AlInMg₄As₂Se₄ [P2] was studied in ML-DFT (r2SCAN), where its formation energy equals -1.08 eV per atom.
the Pb(111)/rock salt-structured NaCl(001) interface was studied in ML-r²SCAN+rVV10 with HSE06 band edges, where its electron barrier equals 2.82 eV.
Within ML-hybrid DFT (HSE06), C₂₄H₁₄F₁₂Se₄O₈V₂ [P1̄] is found to have an estimated band gap of 2.55 eV.
Within ML-DFT (r2SCAN), the (10-10) surface of Zr5Rh3S [P63/mcm] is found to have a surface energy of 1.59 J/m².
the hexagonal MoS₂(0001)/hexagonal LiNbO₂(0001) interface was studied in ML-r²SCAN+rVV10 (remark: this method failed a lab check), where its work of separation equals 0.70 J/m².
amorphous SiO2/HfO2 with an oxide layer of 50% Ac and 50% Sr was studied in ML-DFT (r2SCAN) (remark: a learned potential made the glass; this method failed a lab check; the HfO2 is largely crystalline), where its threshold shift equals -0.920 V.
Within ML-r²SCAN+rVV10 with HSE06 band edges, P-3m1 PtSe2(0001) on C2/c PrNbO4(010), fit 3 (remark: this method failed a lab check; 4f levels left out) is found to have an electron barrier of 2.10 eV.
The point defect Nb_{Ti} in Ti₃Sr₂O₈ [C2/m] was studied in ML-DD-RSH-CAM (remark: further charges may be stable), where its transition level above valence band (+1/0) equals 4.51 eV.
Within ML-DFT (r2SCAN), AgTl on ZrO₂ (remark: a learned potential made the glass; this method failed a lab check) is found to have an effective work function of 3.93 eV.
Within ML-RPBE, NiCa₂Si(015) surface [Amm2] is found to have an adsorption energy of CO by RPBE of -1.81 eV.
Within ML-DFT (r2SCAN), Ti2Ga on 3C-SiC(001) is found to have an interface energy of 1.58 J/m².
Within ML-hybrid DFT (HSE06), KNa2Cs3H6 [C2/m] is found to have an estimated band gap of 3.57 eV.